Predictions of a model fitted to DFT for materials that may not exist.

ML-r2SCAN+U run on GaBe2TlF8 in C2/c finished: predicted band gap with SOC = 5.89 eV
ML-r²SCAN run on Ag4ZnSi2S7 in Cc finished: max. e31,f (clamped film) = 0.45 C/m²
ML-r2SCAN+rVV10 with HSE06 band edges run on tetragonal ZnIn2Se4(100) on a trigonal MgBr2(0001) substrate finished: CBO (ZnIn2Se4 relative to MgBr2) = -2.62 eV
ML-r²SCAN run on TiAl4La4BaO15 in Cmmm finished: hydrostatic pressure coefficient of the energy gap = 8 meV/GPa
ML-r²SCAN run on IrAlSrP2 in I-4m2 finished: lowest free-carrier plasma energy = 2.98 eV
ML-r²SCAN run on InAu3Ge in Pmmn finished: predicted band gap with SOC = 0.00 eV
ML-r2SCAN+rVV10 run on ScEr2As3 in Immm finished: ρ = 7.41 g/cm³
ML-r2SCAN+rVV10 run on Sr2InO3I in C2 finished: predicted direct band gap with SOC = 2.93 eV